Rough figures, taken from calculations and perturbed at random

1. alpha-quartz SiO2 (space group P3221), C_O-Hf_Si complex: approximate HSE06 (remark: C_O–Hf_Si(+2) may not be converged; C_O–Hf_Si(+1) may not be converged; the host may rearrange around C_O–Hf_Si(+1); the host may rearrange around C_O–Hf_Si(+2)) transition level above valence band (+2/+1) 1.85 eV
2. hexagonal GaN, nearest-neighbour pair of Sc on the Ga sublattice and the Ga vacancy: approximate HSE06 (remark: Sc_Ga–v_Ga can rearrange into a lower defect) pair binding energy (Sc_Ga(0) + v_Ga(-3) → Sc_Ga–v_Ga(-3)) 0.48 eV